Surrogate-model predictions

hexagonal Nb2AlC(0001)/hexagonal NbN(10-11) by ML-predicted r2SCAN+rVV10 → work of separation (WoS) 4.45 J/m^2
cubic TiC(100)/orthorhombic Ag2SiO3(001) by ML-predicted r2SCAN+rVV10 (remark: this method failed a lab check: work of separation) → work of separation (WoS) 1.25 J/m^2
C2/c Cu6Sn5(001) on C2/m TaAs2(20-1) by ML-predicted r2SCAN+rVV10 → work of separation (WoS) 1.74 J/m^2
orthorhombic FeB(210)/rhombohedral NaErS2(10-14) by ML-predicted r2SCAN+rVV10 (remark: this method failed a lab check: work of separation) → work of separation (WoS) 1.19 J/m^2
P63/mmc Ti3AlC2(0001) on P21212 Pd7Se4(110) by ML-predicted r2SCAN+rVV10 → work of separation (WoS) 4.36 J/m^2
cubic PdAs2(111)/TaN(10-10) [P-6m2] by ML-predicted r2SCAN+rVV10 → work of separation (WoS) 1.35 J/m^2
Rh(001)/Nb-terminated 211 MAX-structured Nb2AlC(0001) interface by ML-predicted r2SCAN+rVV10 (remark: this method has passed no lab check, and failed one on pairs that react) → interfacial cleavage energy 6.5 J/m^2
orthorhombic Si2N2O(110)/tetragonal Ba2OTe(001) by ML-predicted r2SCAN+rVV10 → work of separation (WoS) 1.73 J/m^2
cubic Au(100)/cubic AlP(100) by ML-predicted r2SCAN+rVV10 (remark: this method failed a lab check: work of separation) → work of separation (WoS) 1.8 J/m^2
cubic LaS(100)/cubic Li3Sb(100) by ML-predicted r2SCAN+rVV10 (remark: this method failed a lab check: work of separation) → work of separation (WoS) 0.93 J/m^2
cubic Mo3Al2C(110)/cubic ScNi2(110) by ML-predicted r2SCAN+rVV10 → work of separation (WoS) 4.66 J/m^2
hexagonal Cd(0001)/tetragonal NbP(103) by ML-predicted r2SCAN+rVV10 → work of separation (WoS) 1.15 J/m^2
hexagonal TaB2(0001)/cubic Si(100) by ML-predicted r2SCAN+rVV10 (remark: this method failed a lab check: work of separation) → work of separation (WoS) 3.92 J/m^2
cubic DyH2(111)/orthorhombic HfGe2(010) by ML-predicted r2SCAN+rVV10 → work of separation (WoS) 2.28 J/m^2
monoclinic LuNbO4(110)/cubic NaI(100) by ML-predicted r2SCAN+rVV10 → work of separation (WoS) 0.61 J/m^2
P63/mmc MoTe2(0001) on C2/c ZnSiO3(100) by ML-predicted r2SCAN+rVV10 → work of separation (WoS) 0.49 J/m^2
orthorhombic Ag3Sn(100)/hexagonal Tl(0001) by ML-predicted r2SCAN+rVV10 → work of separation (WoS) 1.16 J/m^2
trigonal CaZn2P2(10-11)/cubic NaCl(100) by ML-predicted r2SCAN+rVV10 → work of separation (WoS) 0.49 J/m^2
tetragonal MoO2(101)/hexagonal NbSi2(0001) by ML-predicted r2SCAN+rVV10 → work of separation (WoS) 2.55 J/m^2
tetragonal AlGaAs2(001) [zincblende (100)]/cubic AlP(100) by ML-predicted r2SCAN+rVV10 → work of separation (WoS) 1.73 J/m^2
Ag(001)/Mo-terminated A15-structured Mo3Si(110) interface by ML-predicted r2SCAN+rVV10 (remark: this method has passed no lab check, and failed one on pairs that react) → interfacial cleavage energy 2.63 J/m^2
rhombohedral HgIn(10-14)/cubic CaSe(100) by ML-predicted r2SCAN+rVV10 (remark: this method failed a lab check: work of separation) → work of separation (WoS) 0.53 J/m^2
Pm-3m ScPd3(111) on Pm-3m VIr3(110) by ML-predicted r2SCAN+rVV10 → work of separation (WoS) 4.04 J/m^2
CuAu(101) on RhSi(001) (FeSi structure) by ML-predicted r2SCAN+rVV10 (remark: this method has passed no lab check, and failed one on pairs that react) → interfacial cleavage energy 2.52 J/m^2